Neither calculated nor measured, every value below is a machine-learned model's estimate of what the named method would find. Some random noise has been added.

In ML-predicted r2SCAN meta-GGA, the energy of segregation (dopant at the optimal interface site minus dopant in the semiconductor) associated with the Zn_i defect at the Ge(001) face beneath a layer of Ta5Si3 (remark: an idealized interface) is -3.1 eV.
For a Ni–Sb defect pair (Ni_{Ge}–Sb_{Ge}) in tetragonal germanium oxide, the ML-predicted HSE06 hybrid DFT binding energy (positive if bound) for neutral pair from neutral constituents is 2.87 eV.
Q: What is the ML-predicted HSE06 hybrid DFT binding energy (positive if they attract) (between neutral defects) for Cl on Ge's site next to interstitial Hf in diamond-cubic Ge (Fd-3m)? A: 2.5 eV.
If you need the impurity-modified work of separation for Sb(0001) on baddeleyite-type HfO2(-111) with 3.8 atoms/nm² of Cl where the two meet (remark: not checked against measurements), ML-predicted r2SCAN meta-GGA gives 0.2 J/m².
Modelling the V$_{\mathrm{Ti}}$–Ta$_{\mathrm{Ti}}$ complex in tetragonal SrTiO$_{3}$ (I4/mcm) with ML-predicted HSE06 hybrid DFT, one finds that the pairing energy (positive = bound) for neutral pair from neutral constituents is 3.0 eV.
The predicted segregation energy (best interface site versus semiconductor bulk, negative values favour pile-up) for Mg substituting for Ge at the boundary between Ge(110) and a film of Lu3Si5 (AlB2 type with ordered vacancies) (remark: an idealized interface), using ML-predicted r2SCAN meta-GGA, is about -1.9 eV.
The ML-predicted HSE06 hybrid DFT value of the interstitial detachment energy (cost of moving the added interstitial far from the cluster, all species neutral) for an interstitial Cr atom held at a cluster of one Te substituted next to a vacancy in diamond cubic silicon (No. 227) is about 3.0 eV.
What does ML-predicted r2SCAN meta-GGA give for the relaxed work of separation (impurity left on the energetically preferred surface) of Al3Sc(111) on TiSi(001) with 9.2e14 atoms/cm² of Cl between them (remark: not checked against measurements)? about 0.7 J/m².
System: a single Zn atom replacing Si at the Si(001) face beneath a layer of amorphous In0.8Nb0.2O1.7 (remark: an idealized interface; a learned potential made the glass); functional: ML-predicted r2SCAN meta-GGA; segregation energy (negative when the best interface site is more stable than a site inside the semiconductor): -1.35 eV.
Note on a vacancy of Sr next to Hf on Ti's site in tetragonal SrTiO3 (I4/mcm): binding energy (positive if they attract) (between neutral defects) with ML-predicted HSE06 hybrid DFT is 0.2 eV.
Turning to an overlayer of Ir(001) on YVO4(100) with 7.9 B atoms per square nanometre at the buried interface (remark: not checked against measurements), the ML-predicted r2SCAN meta-GGA relaxed separation energy per unit area amounts to 0.57 J/m².
The ML-predicted r²SCAN+rVV10 prediction for the relaxed adhesion energy (work per area to split the interface, minimized over which surface keeps the impurity) of the Pt(111)/Ta3N5(110) stack with O at a dose of 8.9e14 cm^-2 between the layers (remark: this method failed its lab check) is 1.14 J/m².
Q: What is the ML-predicted r²SCAN+rVV10 work of adhesion (energy per area to part the interface into relaxed surfaces, leaving the impurity where the energy is lower) for Au(001) bonded to TiN(001) with 10.0 Cl atoms per square nanometre in between (remark: this method has passed no lab check, and failed one on pairs that react)? A: 0.8 J/m².
With the ML-predicted HSE06 hybrid DFT functional, the complex binding energy (neutral pair from neutral constituents, isolated defects minus complex) for Bi on Si's site next to interstitial Nb in diamond cubic Si (Fd-3m) works out to 0.4 eV.
In ML-predicted r2SCAN meta-GGA, the separation energy per unit area (after relaxation, impurity kept on the side that minimizes the energy) associated with Ni(001) on Mg-terminated KMgF3(001) with an amount of Al equivalent to 1/3 ML where the two meet (remark: not checked against measurements) is 0.4 J/m².
